Estimates for ideal, clean interfaces

Immm K2PtS2(001) on P3121 Te(10-10) by estimated r²SCAN+rVV10 => W_sep 0.34 J m-2
Ta-terminated ε-Fe2N-type Ta2N(0001)–Pb(001) interface by estimated r²SCAN+rVV10 (remark: this method has passed no lab check, and failed one on pairs that react) => W_sep 2.56 J m-2